At the ML-r²SCAN+rVV10 level, amorphous Si41B27Sr19Ta13 oxide (remark: a learned potential made the glass) shows a cation coordination number (mean) of 4.54.
According to ML-r²SCAN+rVV10, amorphous Si0.64W0.36O2.36 (remark: a learned potential made the glass) has a cation coordination number (mean) of 4.39.
At the ML-r²SCAN+rVV10 level, amorphous Bi0.68Al0.32O1.5 (remark: a learned potential made the glass) shows a cation coordination number (mean) of 4.78.
According to ML-r²SCAN+rVV10, amorphous Sn0.48Zn0.36Ga0.16O1.56 (remark: a learned potential made the glass) has a cation coordination number (mean) of 5.17.
According to ML-r²SCAN+rVV10, amorphous Si57Ca43 oxynitride with 29% N (remark: a learned potential made the glass) has a cation coordination number (mean) of 4.91.
According to ML-r²SCAN+rVV10, amorphous Ta0.61Y0.39O2.11 (remark: a learned potential made the glass) has a cation coordination number (mean) of 6.25.
At the ML-r²SCAN+rVV10 level, amorphous In0.58Ga0.26Y0.16O1.5 (remark: a learned potential made the glass) shows a cation coordination number (mean) of 5.43.
At the ML-r²SCAN+rVV10 level, amorphous TiLaOxNy (Ti:La = 67:33, O:N = 68:32) (remark: a learned potential made the glass) shows a cation coordination number (mean) of 5.82.
According to ML-r²SCAN+rVV10, amorphous Si0.48Mg0.28Y0.24O1.6 (remark: a learned potential made the glass) has a cation coordination number (mean) of 4.87.
At the ML-r²SCAN+rVV10 level, amorphous Al59Ba24Si13Sr4 oxide (remark: a learned potential made the glass) shows a cation coordination number (mean) of 5.03.
According to ML-r²SCAN+rVV10, amorphous Sb69Al18W13 oxide (remark: a learned potential made the glass) has a cation coordination number (mean) of 5.05.
According to ML-r²SCAN+rVV10, amorphous Si0.71Hf0.29O2 (remark: a learned potential made the glass) has a cation coordination number (mean) of 4.46.
At the ML-r²SCAN+rVV10 level, amorphous La46Y29Ni16Al9 oxide (remark: a learned potential made the glass) shows a cation coordination number (mean) of 5.93.
According to ML-r²SCAN+rVV10, amorphous Ca40Si38Al22 oxynitride with 39% N (remark: a learned potential made the glass) has a cation coordination number (mean) of 4.80.
At the ML-r²SCAN+rVV10 level, amorphous B51Al28Si16La5 oxide (remark: a learned potential made the glass) shows a cation coordination number (mean) of 3.77.
At the ML-r²SCAN+rVV10 level, amorphous Ta87Si13 oxide (remark: a learned potential made the glass) shows a cation coordination number (mean) of 5.36.
According to ML-r²SCAN+rVV10, amorphous Si0.55Mg0.38Ti0.07O1.62 (remark: a learned potential made the glass) has a cation coordination number (mean) of 4.38.
According to ML-r²SCAN+rVV10, amorphous Ta0.56Si0.17Ga0.16Ti0.11O2.2 (remark: a learned potential made the glass) has a cation coordination number (mean) of 5.07.
At the ML-r²SCAN+rVV10 level, amorphous Hf0.45Y0.3In0.13Mg0.12O1.665 (remark: a learned potential made the glass) shows a cation coordination number (mean) of 6.09.
At the ML-r²SCAN+rVV10 level, amorphous Mg62Ge14Ga15Zr9 oxide (remark: a learned potential made the glass) shows a cation coordination number (mean) of 4.88.
According to ML-r²SCAN+rVV10, amorphous Ca94Ti6 oxide (remark: a learned potential made the glass) has a cation coordination number (mean) of 5.41.
According to ML-r²SCAN+rVV10, amorphous SiTiOxNy (Si:Ti = 71:29, O:N = 46:54) (remark: a learned potential made the glass) has a cation coordination number (mean) of 4.29.
According to ML-r²SCAN+rVV10, amorphous Si0.47Hf0.35Ti0.14Al0.04O1.98 (remark: a learned potential made the glass) has a cation coordination number (mean) of 4.84.
At the ML-r²SCAN+rVV10 level, amorphous Sn0.41Al0.3Zn0.19Zr0.1O1.66 (remark: a learned potential made the glass) shows a cation coordination number (mean) of 5.30.
At the ML-r²SCAN+rVV10 level, amorphous Zn0.48Ga0.29Ti0.23O1.375 (remark: a learned potential made the glass) shows a cation coordination number (mean) of 4.59.
According to ML-r²SCAN+rVV10, amorphous Zr0.61Ta0.21Ge0.18O2.105 (remark: a learned potential made the glass) has a cation coordination number (mean) of 5.99.
At the ML-r²SCAN+rVV10 level, amorphous B0.56Al0.22In0.22O1.5 (remark: a learned potential made the glass) shows a cation coordination number (mean) of 4.05.
At the ML-r²SCAN+rVV10 level, amorphous Hf0.64Ba0.36O1.64 (remark: a learned potential made the glass) shows a cation coordination number (mean) of 6.37.
At the ML-r²SCAN+rVV10 level, amorphous SiCaAlBOxNy (Si:Ca:Al:B = 42:31:17:10, O:N = 50:50) (remark: a learned potential made the glass) shows a cation coordination number (mean) of 4.53.
According to ML-r²SCAN+rVV10, amorphous In0.47Sn0.37Si0.16O1.765 (remark: a learned potential made the glass) has a cation coordination number (mean) of 5.47.
At the ML-r²SCAN+rVV10 level, amorphous HfLaAlOxNy (Hf:La:Al = 58:34:8, O:N = 66:34) (remark: a learned potential made the glass) shows a cation coordination number (mean) of 5.89.
At the ML-r²SCAN+rVV10 level, amorphous Hf0.51La0.3Ti0.1In0.09O1.805 (remark: a learned potential made the glass) shows a cation coordination number (mean) of 6.38.